ML-r2SCAN+rVV10 with HSE06 band edges gives rhombohedral BaTiF6(01-12) with a tetragonal AgInSe2(101) overlayer a valence offset (film less substrate) of 4.98 eV.